Estimates, from a fitted model

# ML-estimated band gap [eV]; ML-estimated formation enthalpy [eV/at.]; ML-estimated thermal conductivity [W/(m K)]
Ga0.85Al0.15S: 2.68, -1.12, 6.5
BaCuO₂ (space group Cmcm): 1.42, -1.87, 2.6
NaInGe₂S₆: 2.78, -0.72, 1.4
PbHgO₃: 1.64, -0.75, 2.8
Mg0.09Zn0.91O: 3.44, -1.91, 15
ZnAsSe₃: 1.78, -0.36, 1.3
In2Ge0.6Si1.4O7: 4.74, -2.39, 3.4
Li2In2GeTe6: 1.21, -0.53, 1.3
Cs₂Cd₀.₁₉Hg₅.₈₁S₇: 1.64, -0.54, 0.48
EuSe0.4S0.6: 1.81, -2.40, 2.5
Yb₁₄Ca₅O₂₆: 4.53, -3.63, 3.6
KGa₀.₉Au₀.₁Cl₄: 3.39, -1.65, 0.8
SrNd₂PdSe₅: 1.11, -1.76, 1.1
Cs6HgTe4: 2.12, -1.09, 0.48
K₀.₅Cs₀.₅V₂I₃O₁₃: 2.31, -1.25, 1.1
PbBr₁.₉I₀.₁: 3.52, -0.94, 0.41
K5Mn5S12: 1.43, -1.01, 1.7
Lu₂Sn₂Ni₀.₃₅O₆.₆₅: 3.66, -2.76, 2.2
Dy3AlSe6: 2.20, -1.85, 1.0
NaAs: 1.11, -0.40, 1.4
Nb₂S₃ (space group P6₃22): 0.56, -1.28, 5.4
Mg₃Ni₂PN₅: 1.92, -0.73, 7.3
Mo4HC5Cl5O: 1.60, -0.46, 2.7
Cs3B6ClO9S: 5.94, -2.49, 1.6